Machine-learning estimates for materials that may not exist.

| Compound | Symmetry | Case | Functional | Migration barrier [eV] |
|---|---|---|---|---|
| Sr7Ni2PtO11 | Pc, #7 | O diffusion via vacancies, ion charge: -2, path: the easiest | ML-HSE06 on a learned potential's paths | 1.10 |
| Mg3TeSe2 | Cc, #9 | Mg_i diffusion, ion charge: 2, path: the easiest | ML-r²SCAN+rVV10 on a learned potential's paths | 0.65 |
| CaGe2Se5 | C2/c, #15 | Ca diffusion via vacancies, ion charge: 2, path: the easiest | ML-HSE06 on a learned potential's paths | 1.06 |
| Na2Sn(SH)6 | R-3, #148 | Sn diffusion via vacancies, ion charge: 2, path: the easiest | ML-r²SCAN+rVV10 on a learned potential's paths | 1.00 |